These calculated values have been blurred a little, so none is exact.

The approximate r²SCAN with HSE06 band edges result for the electron injection barrier of a ScRu/InGaAs2 (110) Schottky junction (remark: this method failed its lab check) is about -0.12 eV.
Approximate PBE0 (-2/-3) level relative to the valence band maximum for Cl at the O position neighboring C at the Al position in sapphire (Al2O3) (remark: C_Al–Cl_O(-2) can rearrange into a lower defect; C_Al–Cl_O(-2) has rearranged away from the named sites; C_Al–Cl_O(-3) has rearranged away from the named sites; C_Al–Cl_O can rearrange into a lower defect): about 7.05 eV.
The short answer is that the approximate r2SCAN meta-GGA partitioning energy (bulk Ge minus bulk Si) for Cu in an interfacial interstitial site of the Ge-on-Si(110) heterostructure (impurity sheet density 1.59×10¹⁴ cm⁻²) (remark: another sort of site lies lower) is 0.4 eV.
The short answer is that the approximate HSE06 hybrid DFT migration barrier height along [1 0 0] for In_i diffusion in ordered ferroelectric HfO4Zr (q=+1) is about 1.4 eV.
In the case of zircon-type TaBO4 (100) covered by hexagonal InN (11-20), the work of separation from approximate r²SCAN+rVV10 is about 0.55 J/m^2.
Turning to a Pb/GaN (0001) Schottky junction (remark: this method failed its lab check), the approximate r²SCAN with HSE06 band edges hole injection barrier amounts to about 2.2 eV.
Approximate r²SCAN (VASP, relaxed) predicts the electron barrier height shift for sample 1 of silicon contacted by amorphous Co0.50Si0.50 with the Si atom at site 2 of plane 2 (adjacent to 1 Co and 4 Si) replaced by P to be about -0.1 eV.
Property: electron injection barrier; system: R32 Ni3Se2(10-11) on C2/m Al2O3(100) (remark: this method failed a lab check: a barrier's change between two metals on one substrate); approximate r²SCAN+rVV10 with HSE06 band edges value: 3.18 eV.
For reference, the approximate HSE06 hybrid DFT highest transition state energy for dopant hopping for vacancy-mediated Si diffusion on the In sublattice in bixbyite In2O3 (q=-2) is about 2.1 eV.
Note that the approximate HSE06 hybrid DFT binding energy (energy released on pairing) for neutral defects for a H interstitial defect neighboring Hf at the Si position in low quartz (O2Si) is about 0.5 eV.
With the approximate r²SCAN+rVV10 functional, the Wad (unrelaxed) for monolayer ZrS2 on Cu(100) works out to 1.2 J/m^2.
The value we adopt for the approximate r²SCAN+rVV10 Wad (unrelaxed) of 1L ZrNCl contacted by 1T-TaS2 is 0.5 J/m^2.
For I-42d CuInTe2(110) on F-43m GaN(110), the CBM of CuInTe2 relative to GaN expected from approximate r²SCAN+rVV10 with HSE06 band edges is about 0.0 eV.
The entry for monoclinic TaSe3 (001) covered by antifluorite Rh2P (111) records the approximate r²SCAN+rVV10 work of separation as about 1.1 J/m^2.
